Machine-learning estimates, not calculations

Q: What does surrogate r2SCAN+rVV10 give for Pm-3m LaSn3(110) on Fm-3m Cu(111)?
A: The work of separation per unit area is 1.9 J/m2.

Q: What does surrogate r2SCAN+rVV10 give for a rhombohedral Ti5Al2C3(0001)/rhombohedral Zr3O(11-23) stack?
A: The work of separation per unit area is 3.5 J/m2.

Task: estimate the surrogate r2SCAN+rVV10 result for a tetragonal Ta5Si3(110)/cubic HfO2(110) stack (remark: this method failed a lab check: work of separation).
Answer: work of separation per unit area 2.5 J/m2

Task: estimate the surrogate r2SCAN+rVV10 result for a D8m W5Si3(110)/monoclinic LaNbO4(110) stack (remark: this method failed a lab check: work of separation).
Answer: work of separation per unit area 1.5 J/m2

Q: What does surrogate r2SCAN+rVV10 give for a D88 Ti5Si3(0001)/scheelite-type CaZnF4(112) stack (remark: this method failed a lab check: work of separation)?
A: The work of separation per unit area is 1.6 J/m2.

Task: estimate the surrogate r2SCAN+rVV10 result for a hexagonal CrSb(10-10)/orthorhombic NiSi(001) stack.
Answer: work of separation per unit area 2 J/m2

Q: What does surrogate r2SCAN+rVV10 give for I4/mmm VNi3(101) on R3c Ag3AsSe3(11-20) (remark: this method failed a lab check: work of separation)?
A: The work of separation per unit area is 2.7 J/m2.

Task: estimate the surrogate r2SCAN+rVV10 result for a CuPd(110) coating on Mo2C(101) (remark: this method has passed no lab check, and failed one on pairs that react).
Answer: interface separation energy 3.5 J/m2

Task: estimate the surrogate r2SCAN+rVV10 result for an α-Ta(100)/hexagonal TiSe(10-10) stack.
Answer: work of separation per unit area 2.8 J/m2

Task: estimate the surrogate r2SCAN+rVV10 result for a cubic Ca3BiN(100)/orthorhombic Ba2ZnSb2(010) stack.
Answer: work of separation per unit area 0.8 J/m2

Task: estimate the surrogate r2SCAN+rVV10 result for a trigonal Ta2C(0001)/high-temperature BaSiO3(001) stack (remark: this method failed a lab check: work of separation).
Answer: work of separation per unit area 1 J/m2

Task: estimate the surrogate r2SCAN+rVV10 result for a hexagonal MgTe(11-20)/rhombohedral perovskite PrAlO3(01-12) stack.
Answer: work of separation per unit area 1.2 J/m2

Task: estimate the surrogate r2SCAN+rVV10 result for a face-centered cubic Rh(100)/rhombohedral KTbS2(0001) stack (remark: this method failed a lab check: work of separation).
Answer: work of separation per unit area 0.5 J/m2

Q: What does surrogate r2SCAN+rVV10 give for a tetragonal InGaP2(112) [zincblende (110)]/tetragonal ZnSnP2(110) stack?
A: The work of separation per unit area is 1.9 J/m2.

Q: What does surrogate r2SCAN+rVV10 give for a hexagonal WS2(0001)/cubic BaSe(100) stack?
A: The work of separation per unit area is 0.3 J/m2.

Q: What does surrogate r2SCAN+rVV10 give for a NaCl-type TbTe(100)/tetragonal Nb4N5(001) stack?
A: The work of separation per unit area is 1.1 J/m2.

Q: What does surrogate r2SCAN+rVV10 give for a WC-type ZrTe(10-11)/orthorhombic SrSn(010) stack?
A: The work of separation per unit area is 1.4 J/m2.

Task: estimate the surrogate r2SCAN+rVV10 result for an orthorhombic SrSn(010)/β-Ta2N(0001) stack.
Answer: work of separation per unit area 1.9 J/m2

Q: What does surrogate r2SCAN+rVV10 give for a NiAs-type RhTe(10-10)/A15 W(110) stack?
A: The work of separation per unit area is 3.3 J/m2.

Q: What does surrogate r2SCAN+rVV10 give for a cubic Laves phase MgCu2(100)/K2NiF4-type Ba2ZrS4(001) stack (remark: this method failed a lab check: work of separation)?
A: The work of separation per unit area is 1.4 J/m2.

Q: What does surrogate r2SCAN+rVV10 give for a cubic V3Sb(100)/hexagonal Nb3S4(11-20) stack?
A: The work of separation per unit area is 2.1 J/m2.

Task: estimate the surrogate r2SCAN+rVV10 result for a cubic PmPo(100)/orthorhombic V3B4(110) stack.
Answer: work of separation per unit area 2.1 J/m2

Task: estimate the surrogate r2SCAN+rVV10 result for Zr(0001) on O-ended PdCoO2(0001) (delafossite structure) (remark: this method has passed no lab check, and failed one on pairs that react).
Answer: interface separation energy 6.1 J/m2

Q: What does surrogate r2SCAN+rVV10 give for a body-centered cubic Nb(110)/orthorhombic Al4CO4(010) stack (remark: this method failed a lab check: work of separation)?
A: The work of separation per unit area is 1.8 J/m2.

Task: estimate the surrogate r2SCAN+rVV10 result for a cubic YP(100)/hexagonal YSi2(10-10) stack.
Answer: work of separation per unit area 1 J/m2

Q: What does surrogate r2SCAN+rVV10 give for a cubic YPt3(100)/cubic NaBr(110) stack (remark: this method failed a lab check: work of separation)?
A: The work of separation per unit area is 0.7 J/m2.

Task: estimate the surrogate r2SCAN+rVV10 result for a hexagonal MoP(10-11)/hexagonal NbB2(10-11) stack.
Answer: work of separation per unit area 4.2 J/m2

Q: What does surrogate r2SCAN+rVV10 give for a cubic SrPd2(100)/tetragonal Cu2HgGeS4(001) stack (remark: this method failed a lab check: work of separation)?
A: The work of separation per unit area is 1.9 J/m2.

Task: estimate the surrogate r2SCAN+rVV10 result for a tetragonal TiAl3(101)/cubic Cs2PtCl6(110) stack (remark: this method failed a lab check: work of separation).
Answer: work of separation per unit area 1.4 J/m2

Task: estimate the surrogate r2SCAN+rVV10 result for a hexagonal Pt2Si3(0001)/rhombohedral Ba3Nb2O8(0001) stack (remark: this method failed a lab check: work of separation).
Answer: work of separation per unit area 0.5 J/m2

Task: estimate the surrogate r2SCAN+rVV10 result for a tetragonal AgLaOS(102)/cubic Ge(100) stack.
Answer: work of separation per unit area 1.3 J/m2

Q: What does surrogate r2SCAN+rVV10 give for I4/mcm Ta2B(001) on Fd-3m ZnRh2O4(100) (remark: this method failed a lab check: work of separation)?
A: The work of separation per unit area is 6.2 J/m2.